Estimates, from a fitted model

# ML-estimated Debye temperature [K]; ML-estimated thermal conductivity [W/(m K)]
Gd2TiRh4, 245 10.8
BaSiAg2Se4, 178 0.469
NbBiOs, 246 8.4
HoMnNi (#62), 261 7.9
Ru0.21Pt0.79, 284 43.5
EuPd0.85Ni0.15In2, 202 15.4
Fe2CS4, 299 2.71
VIrSb, 279 6.1
Rh1.06Ir0.02Si, 468 4.88
Zr2LaAu2, 186 12.8
CoBr3, 147 1.28
Ti3AsC4, 746 23.1
V0.67Tb0.33, 198 8.5
TiSeO, 298 4.20
Zr2Al0.1Pb0.9N, 293 11.0
CrO6OsSr1.94Ba0.06, 450 3.80